Surrogate-model predictions

Compound  Functional  Remark  Interfacial work of separation [J/m^2]
NiO (100) with a TaTe4 (100) overlayer  ML-predicted r2SCAN+rVV10  this method failed a lab check: work of separation  0.72
Fm-3m SnF3(110) on I-42d CuInTe2(110)  ML-predicted r2SCAN+rVV10  -  0.42
PdF4 (100) with a rhombohedral MoS2 (0001) overlayer  ML-predicted r2SCAN+rVV10  -  0.63
Pm-3m LaB6(111) on Pbam Ca2SnO4(010)  ML-predicted r2SCAN+rVV10  this method failed a lab check: work of separation  1.97
β-Co (111) with a TiC (100) overlayer  ML-predicted r2SCAN+rVV10  -  3.33
CuAu3 (111) with a LaRh (010) overlayer  ML-predicted r2SCAN+rVV10  -  2.32
Ca (111) coating on MoO2 (100)  ML-predicted r2SCAN+rVV10  this method has passed no lab check, and failed one on pairs that react  2.55
Fe (110) coating on WO2 (111)  ML-predicted r2SCAN+rVV10  this method has passed no lab check, and failed one on pairs that react  2.58